Predictions of a model fitted to DFT.

ML-r2SCAN gives La5Ir2Cu [I4/mcm] a Drude plasma frequency of 2.4 eV.

ML-r2SCAN predicts that ScTiVMn3 [P63mc, hexagonal] has a rigidity modulus of 64 GPa.